Neural-network predictions for possibly hypothetical materials (not first-principles results):

ML-DFT-HSE06 run on Sr₂AmSbO₆ (R3̄) finished: optical permittivity ε_opt = 3.91
ML-DFT-HSE06 run on RaSnOTe (C2/m) finished: optical permittivity ε_opt = 7.34
ML-DFT-r2SCAN run on Rb₂PbO₃ (Cmc2₁) finished: optical permittivity ε_opt = 3.47
ML-DFT-r2SCAN run on La₃TiTe₂N₃O₈ (P1) finished: clamped-ion permittivity ε∞ computed with the r2SCAN functional = 5.27
ML-r2SCAN and r2SCAN+rVV10 run on Sb₂TeS₂ (R3̄m) finished: optical permittivity ε_opt = 20.8
ML-DFT-r2SCAN run on Cs₂AlF₅ (Pmn2₁) finished: optical permittivity ε_opt = 2.09
ML-r2SCAN+U and HSE06 run on PbTi₁₅O₃₂ (P4̄m2) finished: optical permittivity ε_opt = 5.23
ML-r2SCAN+U and HSE06 run on Ba₂RuAsO₆ (Cmc2₁) finished: optical permittivity ε_opt = 3.96
ML-r2SCANh run on Sr₂IrNbO₆ (C2/m) finished: optical permittivity ε_opt = 5.75
ML-r2SCAN and r2SCAN+rVV10 run on La4N2O3 (C2/m) finished: optical permittivity ε_opt = 5.33
ML-DFT-r2SCAN run on NaTaW₃O₁₂ (C2/m) finished: optical permittivity ε_opt = 4.54
ML-DFT-HSE06 run on Sr₃Al₂TeO₉ (P3̄m1) finished: optical permittivity ε_opt = 3.55
ML-DFT-HSE06 run on NdSbO₄ (P2₁/c) finished: optical permittivity ε_opt = 3.81
ML-DFT-HSE06 run on Ba2GaTaO6 (Fm-3m) finished: optical permittivity ε_opt = 4.27
ML-DFT-HSE06 run on Ba₃LuB₉O₁₈ (P6₃/m) finished: optical permittivity ε_opt = 2.70
ML-DFT-r2SCAN run on LiAuF₄ (C2/c) finished: optical permittivity ε_opt = 2.58